Approximate values from a learned model for materials that may not exist (not first-principles results)

We ran ML-DFT-r2SCAN on Ag2La8Rh (space group C2/m) and found that its √⟨v_F²⟩ is 2.58 ×10⁵ m/s.
When Ba2PPd6Si (space group R-3m) is calculated with ML-DFT-r2SCAN, the elastic constant C44 is 27.1 GPa.
When Ag5AlMg6 (space group P2/m) is calculated with ML-DFT-r2SCAN, the ε_2 at 1 eV excluding the intraband (Drude) term is 26.6.
We ran ML-DFT-r2SCAN on Co3Hf3Mo2 (space group Pmmm) and found that its elastic constant C11 is 278 GPa.
We ran ML-DFT-r2SCAN on AgCa3CuZn (space group R3m) and found that its smallest principal plasma frequency is 4.12 eV.
We ran ML-DFT-r2SCAN on P3Pd4SbSr2 (space group P-4m2) and found that its bandwidth of hyperbolic dispersion is 0.000 eV.
When MgPt2Se4Sn (space group P-1) is calculated with ML-r²SCAN+rVV10, the vib. free energy (50 K) is 26.4 meV per atom.
When Bi2PdSr2 (space group Ibam) is calculated with ML-DFT-r2SCAN, the reflectance at the dip minimum is 30.5 %.
When ZnAl2O4(001) with a Tl(0001) overlayer is calculated with ML-r²SCAN+rVV10, the interfacial separation is 2.81 Å.
When Ca2OsPd3Zn4 (space group P-4m2) is calculated with ML-DFT-r2SCAN, the ε_2 at 1.5 eV excluding the intraband (Drude) term is 27.7.
We ran ML-DFT-r2SCAN on Ag2Cu3Pt3 (space group Pmmm) and found that its 450 nm reflectance is 56.3 %.
When AsO5Sb (space group C2/c) is calculated with ML-DFT-r2SCAN, the Ranganathan–Ostoja-Starzewski anisotropy index is 2.27.